Estimated by a model fitted to DFT

monoclinic HfO2 (P21/c, no. 14), nearest-neighbor Cu_i–Li_i pair by estimated hybrid DFT (HSE06) → complex binding energy ((Cu_i-Li_i)^•• formed from Cu_i^• + Li_i^•, energy released on pairing) 0.01 eV
diamond cubic Si (Fd-3m, no. 227), nearest-neighbor K_i–O_i pair by ML-hybrid DFT (HSE06) → complex binding energy ((K_i-O_i)^• formed from K_i^• + O_i^×, energy released on pairing) 0.38 eV